Surrogate-model predictions

We ran ML-estimated HSE06 on the 1NN complex of one As atom in place of a host O atom with an empty N lattice site in Si2N2O (Cmc21) and found that its charge-neutral pair binding energy is 2.43 eV. When a complex of a Nb atom occupying a Ga site and substitutional Si on the Ga sublattice in β-Ga2O3 is calculated with surrogate HSE06, the complex binding energy, Nb_Ga(0) + Si_Ga(+1) → Nb_Ga–Si_Ga(+1) is 0.01 eV. When a complex of O occupying one N site and a single Al atom replacing Si at nearest-neighbour separation in β-Si3N4 is calculated with ML-HSE06, the binding energy (Fermi level at mid-gap) is 1.3 eV. We ran estimated HSE06 on a complex of Ga replacing a Ge atom and a Fe_i interstitial in diamond-cubic Ge (Fd-3m) and found that its complex binding energy, Ga_Ge(-1) + Fe_i(+1) → Ga_Ge–Fe_i(0) is 0.47 eV. When Sb at a substitutional site neighboring the vanadium interstitial in diamond cubic Si is calculated with surrogate hybrid DFT (HSE06), the binding energy (positive if they attract) (between neutral defects) is 0.34 eV. When the B_Al-S_O complex in sapphire (Al2O3) is calculated with surrogate HSE06, the pair binding energy (B_Al(0) + S_O(+2) → B_Al–S_O(+2)) is 1.94 eV. When Fe at a site normally held by Mg directly beside the Sn_Mg substitutional defect in periclase (MgO) is calculated with estimated HSE06, the charge-conserving binding energy for Fe_Mg(-1) + Sn_Mg(0) → Fe_Mg–Sn_Mg(-1) is 0.49 eV. When an extra, interstitial Mn atom beside a H atom at an interstitial site in rutile GeO2 is calculated with surrogate HSE06, the binding energy (Fermi level at mid-gap) is -0.34 eV. We ran ML-estimated HSE06 on phosphorus substituting for oxygen next to a Zr_Y substitution in cubic Y2O3 (Ia-3) and found that its binding energy (positive if they attract) (P_O(-1) + Zr_Y(0) → P_O–Zr_Y(-1)) is 0.67 eV. When a nearest-neighbor pair of a Li atom at an interstitial site and interstitial C in α-GaN is calculated with surrogate HSE06, the energy gain upon C_i(+2) + Li_i(+1) → C_i–Li_i(+3) is -0.61 eV. We ran surrogate HSE06 on the Mg_Ca substitutional defect as a nearest neighbour of K at an interstitial site in fluorite CaF2 and found that its fixed-charge binding energy (q = +2) is 0.09 eV. We ran ML-predicted HSE06 on the Be_i-Cu_i pair in low quartz (SiO2) and found that its binding energy of the +4 complex is -2.46 eV. We ran estimated HSE06 on the C_La-Sr_La complex in A-type La2O3 and found that its binding energy (positive if they attract) (C_La(-5) + Sr_La(-1) → C_La–Sr_La(-6)) is -0.35 eV. When a Co interstitial paired with interstitial H in litharge-type SnO is calculated with estimated HSE06, the neutral binding energy is 0.05 eV. When a single Cl atom replacing S with one C atom in place of a host Zn atom as its nearest neighbour in zinc-blende ZnS is calculated with estimated HSE06, the energy gain upon C_Zn(0) + Cl_S(+1) → C_Zn–Cl_S(+1) is 0.87 eV. When In on Be's site next to interstitial H in wurtzite BeO is calculated with ML-predicted HSE06, the Fermi-level-dependent binding energy at the conduction band's bottom is -0.05 eV.